Machine-learning estimates, not calculations

| Compound | Method | Remark | Result |
|---|---|---|---|
| P63/mmc V2AlC(10-10) on Fm-3m ScSb(100) | ML-predicted r2SCAN+rVV10 | - | work per unit area to separate the interface into two free surfaces 1.21 J m-2 |
| I-43m Pd16S7(110) grown on P6_3/mmc Ti2AlN(0001) | ML-predicted r2SCAN+rVV10 | - | work per unit area to separate the interface into two free surfaces 4.72 J m-2 |
| Fm-3m SrS(100) grown on Pca2_1 PtGeSe(100) | ML-predicted r2SCAN+rVV10 | - | work per unit area to separate the interface into two free surfaces 0.77 J m-2 |
| C2/m Pt3Si(110) grown on P4mm PbTiO3(100) | ML-predicted r2SCAN+rVV10 | this method failed a lab check: work of separation | work per unit area to separate the interface into two free surfaces 1.48 J m-2 |
| I4/mmm ZrAl3(101) grown on Im-3m Na(110) | ML-predicted r2SCAN+rVV10 | - | work per unit area to separate the interface into two free surfaces 1.19 J m-2 |
| I-42d ZnSnP2(110) grown on Fd-3m Ge(110) | ML-predicted r2SCAN+rVV10 | - | work per unit area to separate the interface into two free surfaces 2.2 J m-2 |
| Pm-3m TmTl(110) grown on Fm-3m Pb(110) | ML-predicted r2SCAN+rVV10 | - | work per unit area to separate the interface into two free surfaces 1.38 J m-2 |
| Pnma CaSnO3(100) grown on Fm-3m LiBr(100) | ML-predicted r2SCAN+rVV10 | - | work per unit area to separate the interface into two free surfaces 0.62 J m-2 |
| Fm-3m CoSi2(111) grown on Fm-3m Ag(111) | ML-predicted r2SCAN+rVV10 | - | work per unit area to separate the interface into two free surfaces 2.27 J m-2 |
| P6_3/mcm Sc5Ge3(10-10) grown on Pnma ZrPtGe(100) | ML-predicted r2SCAN+rVV10 | - | work per unit area to separate the interface into two free surfaces 3.11 J m-2 |
| P2_13 RhSi(110) grown on Fm-3m Ni(111) | ML-predicted r2SCAN+rVV10 | - | work per unit area to separate the interface into two free surfaces 3.86 J m-2 |
| Pnma NiSi(111) grown on P6_3/mmc Hf(10-11) | ML-predicted r2SCAN+rVV10 | - | work per unit area to separate the interface into two free surfaces 5.06 J m-2 |
| R-3m AgInO2(01-12) grown on I4_1/amd CaCrO4(110) | ML-predicted r2SCAN+rVV10 | - | work per unit area to separate the interface into two free surfaces 0.68 J m-2 |
| TiN(001) on LiCl(001) (rock salt structure) | ML-predicted r2SCAN+rVV10 | this method failed a lab check: a work of adhesion's change between two substrates | reversible work per unit area to separate the interface into two free surfaces 0.4 J m-2 |
| C2/m Nb2Se(001) grown on Pm-3m LaZn(110) | ML-predicted r2SCAN+rVV10 | - | work per unit area to separate the interface into two free surfaces 1.46 J m-2 |
| Pnnm Pd2B(010) grown on P-3m1 Ta2C(01-11) | ML-predicted r2SCAN+rVV10 | - | work per unit area to separate the interface into two free surfaces 3.16 J m-2 |